{"formula": "BaO(110) (rock salt structure)–Rh(001) interface", "xc": "ML-r2SCAN+rVV10 with HSE06 band edges", "n-type Schottky barrier height [eV]": 1.01}